Estimates from a network trained on simulations for materials that may not exist (not simulated directly):

Q: What does ML-r²SCAN+rVV10 give for Si15.2Y13.1Mg12.7O51.3N7.7 glass (remark: a learned potential made the glass)?
A: The cation coordination number (mean) is 5.03.

Q: What does ML-r²SCAN+rVV10 give for amorphous Ti34B33W22Te11 oxide (remark: a learned potential made the glass)?
A: The cation coordination number (mean) is 4.45.

Task: estimate the ML-r²SCAN+rVV10 result for amorphous Al70Ti13Sr9Hf8 oxide (remark: a learned potential made the glass).
Answer: cation coordination number (mean) 5.06

Task: estimate the ML-r²SCAN+rVV10 result for amorphous Sc63B37 oxide (remark: a learned potential made the glass).
Answer: cation coordination number (mean) 5.03

Task: estimate the ML-r²SCAN+rVV10 result for Zr25.5Bi6.5Ti2.4O65.6 glass (remark: a learned potential made the glass).
Answer: cation coordination number (mean) 6.28

Q: What does ML-r²SCAN+rVV10 give for Hf32Te1.3O66.7 glass (remark: a learned potential made the glass)?
A: The cation coordination number (mean) is 6.37.

Q: What does ML-r²SCAN+rVV10 give for amorphous Hf96Zr4 oxide (remark: a learned potential made the glass)?
A: The cation coordination number (mean) is 6.46.

Q: What does ML-r²SCAN+rVV10 give for Te20.2In8.9Ga3.9Sn2.5O64.5 glass (remark: a learned potential made the glass)?
A: The cation coordination number (mean) is 4.59.

Task: estimate the ML-r²SCAN+rVV10 result for Si25.3Ge6.5Sr2.4O65.9 glass (remark: a learned potential made the glass).
Answer: cation coordination number (mean) 4.19

Q: What does ML-r²SCAN+rVV10 give for amorphous Hf73N19B8 oxide (remark: a learned potential made the glass)?
A: The cation coordination number (mean) is 5.83.

Q: What does ML-r²SCAN+rVV10 give for amorphous Si91W9 oxynitride with 7% N (remark: a learned potential made the glass)?
A: The cation coordination number (mean) is 4.10.

Q: What does ML-r²SCAN+rVV10 give for amorphous As53In27Zr20 oxide (remark: a learned potential made the glass)?
A: The cation coordination number (mean) is 5.12.

Task: estimate the ML-r²SCAN+rVV10 result for Si21.1Al15.3Ti2.7O41.4N19.5 glass (remark: a learned potential made the glass).
Answer: cation coordination number (mean) 4.22

Task: estimate the ML-r²SCAN+rVV10 result for ZTO glass (Zn:Sn = 81:19) (remark: a learned potential made the glass).
Answer: cation coordination number (mean) 4.53

Q: What does ML-r²SCAN+rVV10 give for amorphous Si65Ni35 oxynitride with 44% N (remark: a learned potential made the glass)?
A: The cation coordination number (mean) is 4.17.

Q: What does ML-r²SCAN+rVV10 give for Si21.6Y6.4B6.1Al3.8O50.9N11.2 glass (remark: a learned potential made the glass)?
A: The cation coordination number (mean) is 4.25.